Estimates for ideal, clean interfaces

the Ag(111)/MgF2(101) interface was studied in estimated r²SCAN+rVV10 (remark: this method failed a lab check: a work of adhesion's change between two substrates), where its ideal work of separation equals 0.4 J m-2.
Within estimated r²SCAN+rVV10, an α2-Ti3Al(20-21)/tetragonal Pd4Se(100) junction is found to have an ideal work of separation of 5.1 J m-2.